# ML estimates for real and hypothetical materials

Pt<sub>2</sub>Ca<sub>8</sub>Si (space group P-3m1)
functional: ML-r²SCAN
modulus of elasticity in shear: 14.2 GPa

Fe<sub>2</sub>CaSrAs<sub>2</sub>F<sub>2</sub>(001) (space group P4mm)
functional: ML-r²SCAN
surface energy σ: 0.82 J/m²

Sr<sub>2</sub>CuAs<sub>2</sub>O<sub>8</sub> (space group C2/m)
functional: ML-r²SCAN
remark: without LO-TO splitting
top zone-centre optical mode: 890 cm⁻¹

Pmmn TaNi3(010) on C2/c Bi2Se3O10(110), fit 2
functional: ML-r2SCAN+rVV10 with HSE06 band edges
remark: this method failed a lab check
n-type SBH: 1.52 eV

NiSb on 4H-SiC(0001)
functional: ML-r²SCAN
interfacial energy per unit area (γ<sub>int</sub>): 1.57 J/m²

Pm-3m MgAg(111) on P63/mmc InSe(0001)
functional: ML-r2SCAN+rVV10 with HSE06 band edges
remark: this method failed a lab check
n-type SBH: -0.16 eV

AlGaAg<sub>2</sub>Se<sub>4</sub> (space group I-4)
functional: ML-r2SCAN+rVV10
remark: without LO-TO splitting
top zone-centre optical mode: 356 cm⁻¹

a-Ge<sub>0.33</sub>Te<sub>0.46</sub>Se<sub>0.21</sub>
functional: ML-r2SCAN+rVV10
remark: a learned potential made the glass
Young's modulus E: 20.4 GPa

SrAu<sub>3</sub>(CN)<sub>6</sub>·3H<sub>2</sub>O (space group P6<sub>3</sub>/mcm)
functional: ML-HSE
estimated E<sub>g</sub>: 1.03 eV

Sc9Ga7Ge7TeS9 (space group R3)
functional: ML-r²SCAN
modulus of elasticity in shear: 43.6 GPa

AlFe<sub>8</sub> (space group R-3)
functional: ML-r²SCAN
formation energy from the elements: -0.08 eV/atom

La<sub>2</sub>Po<sub>2</sub>Te(100) (space group Pnma)
functional: ML-r2SCAN+rVV10
surface energy σ: 0.61 J/m²

SnMg<sub>2</sub>Te<sub>2</sub>Br<sub>2</sub> (space group R-3m)
functional: ML-r2SCAN+rVV10
modulus of elasticity in shear: 14.4 GPa

Cd4SeS3 (space group Pmn21), Bi on Cd's site
functional: ML-HSE
remark: further charges may be stable
trap level E<sub>t</sub> − E<sub>v</sub> (+1/0): 1.96 eV

Y<sub>6</sub>As<sub>5</sub>Te(11-2) (space group C2/m)
functional: ML-r2SCAN+rVV10
surface energy σ: 0.86 J/m²

LaPdCuGa2 (space group P4/nmm)
functional: ML-r²SCAN
plasma frequency: 4.58 eV

Tl<sub>2</sub>Ti<sub>2</sub>TeP<sub>4</sub>Se<sub>11</sub>S<sub>3</sub>(101) (space group P1)
functional: ML-r2SCAN+rVV10
surface energy σ: 0.24 J/m²

Pd<sub>18</sub>Ag<sub>4</sub>CoFe(100) (space group I-4)
functional: an ML model of the study of adsorption in HSE06+D4 (starting from r2SCAN's structures)
energy change on hydrogen adsorption using the HSE06 hybrid functional with Grimme's D4 dispersion: -0.71 eV

BiIn<sub>3</sub>Ca<sub>16</sub>O<sub>16</sub> (space group P-6m2)
functional: ML-r2SCAN+rVV10
formation energy from the elements: -2.82 eV/atom

Mg<sub>2</sub>Sr<sub>2</sub>Li<sub>2</sub>SiTe<sub>3</sub> (space group P-3m1), neutral vacant Te site, under tellurium-rich conditions
functional: ML-r²SCAN
defect formation enthalpy ΔH<sub>f</sub>: 4.40 eV

amorphous Si47La44Mg9 oxide
functional: an ML model of a learned potential
mass density: 4.43 g cm⁻³

β-Al<sub>0.5</sub>In<sub>0.5</sub>GaO<sub>3</sub>–β-Al<sub>0.5</sub>Ga<sub>1.5</sub>O<sub>3</sub> heterointerface grown on β-Al<sub>0.25</sub>In<sub>0.25</sub>Ga<sub>1.5</sub>O<sub>3</sub>(001)
functional: an ML model of a dielectric-dependent hybrid + spin-orbit coupling
remark: this method failed a lab check
conduction band offset ΔE<sub>c</sub> (positive if lower in β-Al<sub>0.5</sub>In<sub>0.5</sub>GaO<sub>3</sub>): 0.33 eV

a-Ge<sub>0.24</sub>Te<sub>0.66</sub>Se<sub>0.1</sub>
functional: ML-r2SCAN+rVV10
remark: a learned potential made the glass
formation energy: 0.04 eV/atom

Sr2WO5 (space group C2), (100) surface, from the bulk band edges
functional: ML-HSE
ionization potential: 5.80 eV